Machine-learning estimates, not calculations

We ran ML-estimated r2SCAN+rVV10 on I4/mmm HfH2(112) on Fm-3m TaC(100) and found that its work of separation is 2.81 J/m².
We ran ML-estimated r2SCAN+rVV10 on P6₃/mmc La (0001) on P6₃/m Si₃N₄ (0001) (remark: this method failed a lab check: work of separation) and found that its work of separation is 3.49 J/m².
We ran ML-estimated r2SCAN+rVV10 on Zn (0001) on top of Li₃PO₄ (110) (lithiophosphate type) (remark: this method failed a lab check: a work of adhesion's change between two substrates) and found that its work of separation is 0.39 J/m².
When Pnma TiB (101) on P6₃/mmc Ti₂AlC (0001) is calculated with ML-estimated r2SCAN+rVV10, the work of separation is 4.44 J/m².
When I4/mcm Ta2Ni(110) on P63/mmc CuS(0001) is calculated with ML-estimated r2SCAN+rVV10, the work of separation is 4.4 J/m².
We ran ML-estimated r2SCAN+rVV10 on R-3 La₄Ti₃O₁₂ (10-14) on F-43m GaP (100) and found that its work of separation is 1.37 J/m².
When P-42₁c Pd₄Se (001) on Pnma Cr₃C (011) is calculated with ML-estimated r2SCAN+rVV10, the work of separation is 4.33 J/m².
When P4₂/mnm TiO₂ (110) on P2₁/c NdCuS₂ (001) is calculated with ML-estimated r2SCAN+rVV10, the work of separation is 0.8 J/m².